Surrogate-model predictions

When the 1NN complex of the Co_i defect with one Sb atom in place of a host Al atom in alpha-Al2O3 is calculated with estimated HSE06, the binding energy (positive if they attract) (between neutral defects) is 1.29 eV.
When substitutional Y on the Hf site next to Mo substituting for Hf in monoclinic HfO2 is calculated with ML-estimated HSE06, the binding energy (positive if they attract) (Mo_Hf(-1) + Y_Hf(-1) → Mo_Hf–Y_Hf(-2)) is -0.19 eV.
When the Y_Ge-Co_i complex in quartz-type GeO2 is calculated with estimated HSE06, the complex binding energy, Y_Ge(-1) + Co_i(+1) → Y_Ge–Co_i(0) is 1.25 eV.
When interstitially diffusing N in charge state +3 in CaF2 (Fm-3m) (fluorite-type) is calculated with ML-predicted r2SCAN, the kinetic barrier to long-range diffusion is 1.03 eV.
When Mo substituting for W and a single Al atom replacing W side by side in 2H-WSe2 (P63/mmc) is calculated with ML-estimated HSE06, the reaction energy gain for Al_W(-3) + Mo_W(0) → Al_W–Mo_W(-3) is -0.21 eV.
When diffusing I interstitials with charge +1 in germanium is calculated with ML-estimated HSE06, the energy barrier for diffusion (excluding formation) is 1.81 eV.
When Si on Hf's site next to interstitial Co in HfZrO4 (Pc) (an ordered alloy) is calculated with ML-estimated HSE06, the binding energy (positive if they attract) (Si_Hf(0) + Co_i(+1) → Si_Hf–Co_i(+1)) is 1 eV.
When the B_In-F_P pair in zinc-blende InP is calculated with ML-predicted HSE06, the binding energy, neutral complex from neutral partners is 0.7 eV.
When a nearest-neighbor pair of a H atom at an interstitial site and substitutional Sn on the Cu sublattice in cuprite Cu2O is calculated with ML-predicted HSE06 (remark: shallow levels aren't counted), the +1/0 level, VBM-referenced is 0.69 eV.
We ran ML-predicted HSE06 on Ca on Ga's site next to a vacancy of O in β-Ga2O3 and found that its binding energy (positive if they attract) (Ca_Ga(-1) + v_O(+2) → Ca_Ga–v_O(+1)) is 1.34 eV.
We ran ML-estimated HSE06 on the first-neighbour pair formed by an interstitial Cr atom and Hf on the Si sublattice in β-Si3N4 and found that its binding energy of the -1 complex is 1.27 eV.
We ran ML-estimated HSE06 on the Mn-on-Ga substitution immediately neighbouring Ti at a site normally held by Ga in wurtzite GaN (remark: shallow levels aren't counted) and found that its transition level above valence band (+1/0) is 1.14 eV.
We ran ML-estimated HSE06 on Al occupying one Sc site directly beside an extra K atom between lattice sites in C-type Sc2O3 and found that its stabilization energy of the pair in Al_Sc(0) + K_i(+1) → Al_Sc–K_i(+1) is 0.47 eV.
We ran surrogate r2SCAN on Ga(i)^-1 in La2O3 (hexagonal) and found that its migration barrier is 0.84 eV.
When a vacancy of Hf next to a vacancy of Hf in hafnon, HfSiO4 is calculated with ML-HSE06, the pair binding energy (v_Hf(0) + v_Hf(0) → v_Hf–v_Hf(0)) is 1.8 eV.
We ran estimated HSE06 on P at a site normally held by Si next to Cl on the C sublattice in 3C-SiC and found that its binding energy (positive if they attract) (Cl_C(+1) + P_Si(+1) → Cl_C–P_Si(+2)) is 0.6 eV.
We ran ML-HSE06 on C in place of one O atom next to a Cr interstitial in monoclinic ZrO2 and found that its pair binding energy for a Fermi level at the host's own trapped hole's level is -3.21 eV.
When a complex of B replacing a Mg atom and substitutional C on the O sublattice in rock-salt MgO is calculated with ML-estimated HSE06 (remark: shallow levels aren't counted), the transition level below conduction band (+3/+1) is 3.9 eV.
We ran surrogate HSE06 on an extra K atom between lattice sites in the first coordination shell of the Fe_i defect in silicon (remark: shallow levels aren't counted) and found that its ε(+2/+1) − E_V is 0.35 eV.
We ran surrogate HSE06 on a Fe atom at an interstitial site beside N in place of one C atom in diamond (remark: shallow levels aren't counted) and found that its +1/0 level relative to the VBM is 3.21 eV.
When the first-neighbour pair formed by the Cu interstitial and the La_In substitutional defect in bixbyite In2O3 is calculated with surrogate HSE06, the fixed-charge binding energy for La_In(+1) + Cu_i(+2) → La_In–Cu_i(+3) is 0.02 eV.
When In_Zn–V_Zn pair in the -1 charge state in wurtzite ZnO is calculated with ML-predicted r2SCAN, the activation energy for migration is 1.18 eV.
When As_P + V_P complex in charge state +1 in zinc-blende GaP is calculated with ML-HSE06, the rate-limiting migration barrier is 2.83 eV.
We ran surrogate HSE06 on Sb_Ti bound to a nearest-neighbour Ti vacancy in charge state -3 in TiO2 (I41/amd) (anatase) and found that its migration barrier is 2.66 eV.
When a complex of Na occupying one Si site and the C interstitial at nearest-neighbour separation in α-quartz SiO2 (P3221) is calculated with surrogate HSE06, the binding energy of the neutral pair is 6.26 eV.
We ran estimated HSE06 on the Cd_Be substitutional defect as a nearest neighbour of Lu at a site normally held by Be in wurtzite BeO (P63mc) (remark: shallow levels aren't counted) and found that its -1/-3 level, VBM-referenced is 9.01 eV.
We ran ML-estimated HSE06 on a C atom at an interstitial site beside substitutional Nb on the Ga sublattice in zinc-blende GaAs and found that its stabilization energy of the pair in Nb_Ga(0) + C_i(0) → Nb_Ga–C_i(0) is 0.87 eV.
When Sr on B's site next to a vacancy of N in bulk hexagonal BN is calculated with estimated HSE06 (remark: shallow levels aren't counted), the thermodynamic charge transition level (+2/+1) from the valence band is 0.12 eV.
We ran estimated HSE06 on a nearest-neighbor pair of strontium substituting for zinc and barium substituting for gallium in InGaZnO4 (P2/m) (an ordered alloy) (remark: shallow levels aren't counted) and found that its transition level above valence band (+1/0) is 0.9 eV.
We ran ML-predicted r2SCAN on Cr atom at an interstitial site [+3] in Si2N2O (Cmc21) (orthorhombic) and found that its kinetic barrier to long-range diffusion is 0.81 eV.
We ran ML-predicted HSE06 on La on Sn's site next to Y on Sn's site in litharge-type SnO and found that its energy released by the reaction La_Sn(+1) + Y_Sn(+1) → La_Sn–Y_Sn(+2) is -0.15 eV.
We ran ML-estimated HSE06 on the nearest-neighbour pair of a single Al atom replacing Sn and Cu on the Sn sublattice in rutile SnO2 (P42/mnm) and found that its binding energy (positive if they attract) (Al_Sn(-1) + Cu_Sn(0) → Al_Sn–Cu_Sn(-1)) is 0.65 eV.